Approximate values from a learned model (not simulated directly).

Calculations on Ce3(BO3)2Cl3 in P63/m with ML-r2SCAN+U yield a density of 4.7 g/cm³.